Estimated by a model fitted to DFT

Crystal, Symmetry, Case, Functional, Result
monoclinic Ga2O3, -, B on Ga's site next to C on O's site, surrogate HSE06, reaction energy gain for B_Ga(0) + C_O(-1) → B_Ga–C_O(-1) 0.24 eV
zinc-blende GaSb, F-43m, Fe on Ga's site next to La on Ga's site, surrogate HSE06, binding energy for Fe_Ga(-1) + La_Ga(0) → Fe_Ga–La_Ga(-1) 0.09 eV
monoclinic HfO2, -, nitrogen atom at an interstitial site next to a nitrogen atom at an interstitial site, ML-HSE06, energy released by the reaction N_i(-1) + N_i(-1) → N_i–N_i(-2) 0.64 eV
molybdenite (MoS2), P63/mmc, Al on Mo's site next to Sc on Mo's site, ML-estimated HSE06, binding energy of the pair in charge state -4 -1.26 eV
germanium, -, Al on the Ge sublattice paired with substitutional In on the Ge site at nearest-neighbour distance, estimated HSE06, binding energy (positive if they attract) (between neutral defects) -0.12 eV
α-Al2O3, -, Li on Al's site next to Sn on Al's site, ML-predicted HSE06, binding energy of the +2 complex 0.02 eV
α-quartz SiO2, -, Zn occupying one Si site and a vacant Si site on neighbouring sites, surrogate HSE06, equilibrium binding energy at the conduction band's bottom -2.85 eV
monoclinic ZrO2, -, nearest-neighbour configuration of a single As atom replacing Zr and substitutional B on the Zr site, ML-HSE06, energy gain upon As_Zr(-3) + B_Zr(-1) → As_Zr–B_Zr(-4) 0.35 eV
wurtzite AlN, -, nearest-neighbor pair of a Na_i interstitial and a K_i interstitial, ML-estimated HSE06, neutral complex dissociation energy 1.44 eV
zinc-blende SiGe, F-43m, "complex of Sn replacing a Ge atom and a vacancy on the Ge site, an ordered alloy", surrogate HSE06, complex binding energy with E_F at the valence band's top 0.46 eV
4H-SiC, P63mc, Sn_Si-V_C complex, surrogate HSE06, binding energy of the complex formed via Sn_Si(0) + v_C(0) → Sn_Si–v_C(0) 1.66 eV
wurtzite GaN, -, single Al atom replacing Ga paired with Hf on the Ga sublattice at nearest-neighbour distance, ML-estimated HSE06, binding energy with the Fermi level at the valence band's top 0.02 eV